ML estimates for known or invented materials (not simulated directly):

| compound | symmetry | method | birefringence |
|---|---|---|---|
| Hf$_7$TiC$_{16}$N$_{32}$ | C2 | ML-r²SCAN, of the electrons alone, at long wavelengths | 0.496 |